Surrogate-model predictions

Crystal  Space group  System  Theory  Pair binding energy for (Fe<sub>Hf</sub>–Sr<sub>Hf</sub>)<sup>+1</sup> from Fe<sub>Hf</sub><sup>+1</sup> + Sr<sub>Hf</sub><sup>0</sup> (positive means attraction) [eV]
HfO2  Pca21  Fe on Hf's site next to Sr on Hf's site  estimated HSE06  0.63